Properties predicted by machine learning for real and hypothetical materials (not first-principles results).

[ML-DFT-PBEsol] Cr3Se4 (P63/m): shear elastic modulus = 35.4 GPa
[ML-DFT-r2SCAN] SrMg2Al2 (I4/mmm, tetragonal): shear elastic modulus = 28.7 GPa